Estimates, from a fitted model

ML-estimated refraction index
ZnGeS2 is 2.84
La9P16Br3 [P63/m] is 3.35